formula  symmetry  method  predicted band gap [eV]
Au6Ag9Al20Mn10  R3, no. 146  ML-DFT (r2SCAN)  0.00
InRh2Sc  P63, no. 173  ML-DFT (r2SCAN)  0.00
Mn3CuCd4O8  P312, no. 149  ML-DFT (r2SCAN)  0.00
V4B2W3Au  Cm, no. 8  ML-DFT-PBEsol  0.00